Formula, Space group, Theory, Average volume per atom [Å³/atom]
potassium gallium hydride, C2/c, ML-r2SCAN, 15.8
Ba7BeTi8O24, I4mm, ML-r2SCAN+rVV10, 12.4
C16H11BrCl2O2, P-1, ML-r2SCAN+rVV10, 11.1
Ra4Ca4Ga10B12O41, P-1, ML-r2SCAN, 11.9
CsYIn2Cl6, P21/m, ML-r2SCAN+rVV10, 32.5
BaMg2CuGe, I4mm, ML-r2SCAN, 24.0
SrFe2SiC, Cmcm, ML-r2SCAN, 15.1
Hf2Mo3Ge4, P21/c, ML-r2SCAN, 16.3